Surrogate-model predictions for possibly hypothetical materials.

- amorphous Nb60Ti31W9 oxide: ML-DFT (r2SCAN) (remark: a learned potential made the glass) static dielectric constant 24.2
- ZrC on top of AlGaAs2(110): ML-DFT (r2SCAN) areal energy density of the interface 0.52 J m-2
- TiNbAl2Ge2 in Amm2: ML-DFT (r2SCAN) bulk modulus K 131 GPa
- Al2FeOs6Rh8 in Amm2, (311) surface: ML-DFT (r2SCAN) work function 4.99 eV
- Mg8Ga2Si in C2/m, (20-1) surface plane: ML-DFT (r2SCAN) E_ads(N) from r2SCAN -0.65 eV
- Ba0.5Sr0.5ZrO3/PbZr0.5Sn0.5O3 heterojunction grown on Ba0.5Pb0.5Sn0.5Ti0.5O3(001): an ML model of a dielectric-dependent hybrid+SOC (remark: this method failed a lab check) VBM of Ba0.5Sr0.5ZrO3 relative to PbZr0.5Sn0.5O3 -1.03 eV
- V3Nb deposited on amorphous Al2O3: ML-DFT (r2SCAN) (remark: a learned potential made the glass) unrelaxed work of adhesion 3.11 J m-2
- Ta6Nb2NCl3O12 in Imm2, (100) surface plane: ML-DFT (PBEsol) work function 4.76 eV
- RuGa on top of O-terminated diamond(100): ML-r²SCAN with HSE06 band edges (remark: this method failed a lab check) Schottky barrier to the conduction band 3.55 eV
- Zn16GaSi31 in I-43m: ML-DFT (r2SCAN) G 40.6 GPa
- BaSnGeSb2 in P42mc: ML-hybrid DFT (HSE06) estimated E_gap 0.05 eV
- CsGeTe3 in P-31m, Ge–Cs antisite pair, charge: 0: ML-r²SCAN+rVV10 swap energy ΔE_swap for two nearby atoms 2.46 eV
- Rb2LaGdSe4 in P2/m: ML-r²SCAN+rVV10 hole effective mass 0.96 mₑ
- Ag2InBSe4 in I-4, V_B center: ML-r²SCAN with HSE06 band edges (remark: further charges may be stable) (1+/0) thermodynamic transition level above the valence band edge 0.35 eV
- β-Ta2N(11-2-1)/orthorhombic SrCaSi(100): ML-r²SCAN+rVV10 (remark: this method failed a lab check) work of separation (WoS) 1.55 J m-2
- Zr8Sc8Cu3Hg4Se in P4/mmm: ML-DFT (r2SCAN) ΔHf -0.38 eV/atom